Machine-learning estimates for known or invented materials (not calculations):

Calculations on the HfRh$_3$/O-terminated diamond(001) interface with ML-r2SCAN with HSE06 band edges (remark: this method failed a lab check) yield an electron barrier of 3.30 eV.
With ML-r2SCAN with HSE06 band edges, we obtain for the ErAs/ZnSe(001) interface (remark: this method failed a lab check; 4f levels left out) an electron barrier of 0.88 eV.
With ML-r2SCAN with HSE06 band edges, we obtain for TiAl2 on diamond(001) (remark: this method failed a lab check) an electron barrier of 3.82 eV.
With ML-r2SCAN with HSE06 band edges, we obtain for the MgPd/SiGe(110) interface (remark: this method failed a lab check) an electron barrier of 0.70 eV.
Calculations on the HfRh$_3$/β-Ga$_2$O$_3$(001) interface with ML-r2SCAN with HSE06 band edges (remark: this method failed a lab check) yield an electron barrier of 0.24 eV.
With ML-r2SCAN with HSE06 band edges, we obtain for the TaC/InGaAs$_2$(001) interface (remark: this method failed a lab check) an electron barrier of -0.16 eV.
Calculations on TiNi on α-Ga2O3(11-20) with ML-r2SCAN with HSE06 band edges (remark: this method failed a lab check) yield an electron barrier of 0.27 eV.
Calculations on V3Rh on β-Ga2O3(100) with ML-r2SCAN with HSE06 band edges (remark: this method failed a lab check) yield an electron barrier of 0.23 eV.